amorphous Hf0.77Mg0.23O1.332N0.292 by ML-r2SCAN (remark: a learned potential made the glass) => static relative permittivity 19.6
Ni2SbO3 in P-1 by ML-r2SCAN+U => ε(0) 14.6